Properties predicted by machine learning (not calculations):

Calculations on Nb$_{4}$Sb$_{3}$C$_{2}$Se [I4/mmm] with ML-r2SCAN yield a free-carrier plasma frequency of 3.6 eV. Calculations on Ge$_{9}$Bi$_{2}$Te$_{12}$Pd$_{3}$Pt [Imm2] with ML-r²SCAN+rVV10 yield a free-carrier plasma frequency of 2.1 eV. With ML-r2SCAN, we obtain for HfMn6Ni6 [Immm] a free-carrier plasma frequency of 2.2 eV. Calculations on the W-Pt-Sn compound WPt$_{12}$Sn$_{3}$ [P4/mmm] with ML-r2SCAN yield a free-carrier plasma frequency of 2.3 eV. Calculations on the chromium indium arsenide Cr$_{12}$In$_{3}$As [P4/mmm] with ML-r2SCAN yield a free-carrier plasma frequency of 2.1 eV. Calculations on the europium nickel arsenide Eu$_{2}$Ni$_{12}$As$_{7}$ [P$\bar{6}$] with ML-r2SCAN yield a free-carrier plasma frequency of 1.9 eV. Calculations on Ir8Ag [Immm] with ML-r2SCAN yield a free-carrier plasma frequency of 5.8 eV. With ML-r2SCAN, we obtain for Y$_{6}$ZnFe$_{2}$Ni$_{3}$O$_{18}$ [P4$_{2}$/nnm] a free-carrier plasma frequency of 1.8 eV. With ML-r2SCAN, we obtain for La2Pd4Si3P [P4mm] a free-carrier plasma frequency of 4.6 eV. Calculations on Ta$_{10}$Sb$_{5}$As$_{2}$I [Pm] with ML-r²SCAN+rVV10 yield a free-carrier plasma frequency of 2.3 eV. With ML-r2SCAN, we obtain for the nickel copper phosphide Ni$_{2}$Cu$_{6}$P$_{5}$ [I4/mmm] a free-carrier plasma frequency of 4.2 eV. With ML-r2SCAN, we obtain for the Sr-Rh-Ir-Al compound SrRhIr$_{2}$Al$_{4}$ [R$\bar{3}$m] a free-carrier plasma frequency of 3.9 eV.